This document contains no calculations or measurements, only machine-learned estimates of what each named method would give. Some random noise has been added.

In the ML-predicted HSE06 description of As occupying one Al site and C at a site normally held by O on neighbouring sites in Al2O3 (R-3c), the binding energy (separated minus paired, all defects neutral) is about 5.8 eV.
Estimated pair binding energy (neutral charge states, negative if unbound) for substitutional Cd on the B site paired with the B vacancy at nearest-neighbour distance in BAs (F-43m) (ML-predicted HSE06): 2.0 eV.
Method: ML-predicted HSE06; property: pair stabilization energy (energy saved by combining two neutral defects into a neutral complex); structure: the first-neighbour pair formed by H substituting for O and the Mn_Ga substitutional defect in InGaZnO4; value: about 0.1 eV.
The neutral-pair binding energy that ML-predicted HSE06 assigns to a complex of one N atom in an interstitial position and the Zr-on-B substitution at nearest-neighbour separation in cubic BN is about 3.3 eV.
Density functional theory with ML-predicted HSE06 puts the pairing energy (isolated neutral defects minus neutral pair, positive if bound) for substitutional Te on the P site and an interstitial O atom on neighbouring sites in InP at about 0.7 eV.
For the Se-on-O substitution in the first coordination shell of P on the O sublattice in θ-Al2O3, we find the ML-predicted HSE06 neutral-pair binding energy (positive when the pair is more stable than its separate neutral parts) to be about -0.56 eV.
